## KNaNb4O11 [P21, #4]
ML-DFT-r2SCAN results
isotropic average of the lattice thermal conductivity tensor at 300 K without isotopic disorder (phonon Boltzmann equation, r2SCAN meta-GGA): 2.03 W/mK

## SrNiAs2O7 [P21/c, #14], evaluated at temperature T = 300 K
ML-r²SCAN+U results
phonon thermal conductivity of the isotopically pure crystal: 2.39 W/mK

## GaIn4As5 [P21, #4], temperature: 300
ML-DFT-r2SCAN results
isotropic average of the lattice thermal conductivity tensor at 300 K without isotopic disorder (phonon Boltzmann equation, r2SCAN meta-GGA): 15.3 W/mK

## KAcCdTe3 [Cmcm, #63]
ML-r²SCAN+rVV10 results
isotropic average of the lattice thermal conductivity tensor at 300 K without isotopic disorder (phonon Boltzmann equation, r2SCAN meta-GGA): 0.79 W/mK

## CaCuO2 [P21/c], at 300 K
ML-r²SCAN+U results
phonon thermal conductivity of the isotopically pure crystal: 6.5 W/mK

## C8H10O3 [P21], at 300 K
ML-DFT-r2SCAN results
phonon thermal conductivity of the isotopically pure crystal: 1.54 W/mK

## BaCd3Fe2Au6S10 [Pmmm]
ML-r²SCAN+rVV10 results
isotropic average of the lattice thermal conductivity tensor at 300 K without isotopic disorder (phonon Boltzmann equation, r2SCAN meta-GGA): 0.99 W/mK

## Ra2In2Te6O [P21], temperature: 300
ML-r²SCAN+rVV10 results
isotropic average of the lattice thermal conductivity tensor at 300 K without isotopic disorder (phonon Boltzmann equation, r2SCAN meta-GGA): 0.50 W/mK

## Ba4CdF10 [I4/m, #87], evaluated at temperature T = 300 K
ML-DFT-r2SCAN results
phonon thermal conductivity of the isotopically pure crystal: 2.42 W/mK

## Ag2ZnGeS4 [I-4, #82], evaluated at temperature T = 300 K
ML-DFT-r2SCAN results
phonon thermal conductivity of the isotopically pure crystal: 0.70 W/mK

## Na10AtBr4Cl4F [P-1, #2], evaluated at temperature T = 300 K
ML-r²SCAN+rVV10 results
phonon thermal conductivity of the isotopically pure crystal: 0.87 W/mK

## RbLi2NbS4 [Ama2, #40]
ML-DFT-r2SCAN results
isotropic average of the lattice thermal conductivity tensor at 300 K without isotopic disorder (phonon Boltzmann equation, r2SCAN meta-GGA): 0.53 W/mK

## nickel orthoarsenate [P21/c, #14], evaluated at temperature T = 300 K
ML-r²SCAN+U results
phonon thermal conductivity of the isotopically pure crystal: 9.6 W/mK

## Ba2Ga3Au3Se4S4 [Pm, #6], temperature: 300
ML-DFT-r2SCAN results
isotropic average of the lattice thermal conductivity tensor at 300 K without isotopic disorder (phonon Boltzmann equation, r2SCAN meta-GGA): 0.58 W/mK

## NiW23N48 [P-1, #2], evaluated at temperature T = 300 K
ML-DFT-r2SCAN results
phonon thermal conductivity of the isotopically pure crystal: 6.5 W/mK

## KNa2BO3 [Pmmn, #59], evaluated at temperature T = 300 K
ML-DFT-r2SCAN results
phonon thermal conductivity of the isotopically pure crystal: 2.20 W/mK

## Na3In6SiGe2As3 [P3m1, #156], temperature: 300
ML-r²SCAN+rVV10 results
isotropic average of the lattice thermal conductivity tensor at 300 K without isotopic disorder (phonon Boltzmann equation, r2SCAN meta-GGA): 1.87 W/mK

## Ba3Si9Ge [C2221, #20], temperature: 300
ML-DFT-r2SCAN results
isotropic average of the lattice thermal conductivity tensor at 300 K without isotopic disorder (phonon Boltzmann equation, r2SCAN meta-GGA): 1.92 W/mK

## YBe2VN4 [I-42m, #121]
ML-r²SCAN+rVV10 results
isotropic average of the lattice thermal conductivity tensor at 300 K without isotopic disorder (phonon Boltzmann equation, r2SCAN meta-GGA): 10.8 W/mK

## IrSi7O16 [P3121, #152], evaluated at temperature T = 300 K
ML-DFT-r2SCAN results
phonon thermal conductivity of the isotopically pure crystal: 2.85 W/mK

## Gd2Zn2SbAsO2 [P4mm], at 300 K
ML-DFT-r2SCAN results
phonon thermal conductivity of the isotopically pure crystal: 3.9 W/mK

## Ba2OS [Pmmn, #59]
ML-DFT-r2SCAN results
isotropic average of the lattice thermal conductivity tensor at 300 K without isotopic disorder (phonon Boltzmann equation, r2SCAN meta-GGA): 2.40 W/mK

## Rb2OsO2Br4 [I4/mmm, #139], evaluated at temperature T = 300 K
ML-DFT-r2SCAN results
phonon thermal conductivity of the isotopically pure crystal: 0.55 W/mK

## Na3NbS4 [P-421c, #114], evaluated at temperature T = 300 K
ML-r²SCAN+rVV10 results
phonon thermal conductivity of the isotopically pure crystal: 0.60 W/mK